Surrogate-model predictions

surrogate r2SCAN+rVV10 gives CaSnO<sub>3</sub>(01-12) (R-3)/Al<sub>2</sub>O<sub>3</sub>(100) (C2/m) a work of separation of 1.6 J/m².

surrogate r2SCAN+rVV10 predicts that Im-3m V(110) on P-31m PbSb2O6(10-11) (remark: this method failed a lab check: work of separation) has a work of separation of 4 J/m².